Approximate values from a learned model (not simulated directly):

According to ML-DFT (r2SCAN), Rh2Co3 (I4/mmm) has a reflectance at a wavelength of 650 nm of 67.6 %. At the ML-DFT (r2SCAN) level, Co9WTa2 (P4/mmm) shows an ε_2^inter(2 eV) of 49.5. At the ML-DFT (r2SCAN) level, Sn3Mg4Ba (P4/mmm) shows a T_vis of a 10 nm film of 16.3 %. According to ML-DFT (r2SCAN), tantalum oxyphosphate (Pnma) has a bulk modulus divided by modulus of rigidity of 2.52. According to ML-r2SCAN+rVV10, K2Y2Ga2Se4S3 (C2/c) has an electron mass parallel to the c-axis of 1.09 m0. According to ML-r2SCAN+U, KCo(SeO4)2 (P-1) has a spacing between the uppermost valence band and the next one of like spin of 0.037 eV. According to ML-DFT (r2SCAN), ZrMgZnIn (F-43m) has an E_coh (SOC) of 3.01 eV atom⁻¹. At the ML-r2SCAN+rVV10 level, Cu3Pr2RbSe7 (Cmcm) shows a crystal binding energy relative to isolated atoms of 4.27 eV atom⁻¹.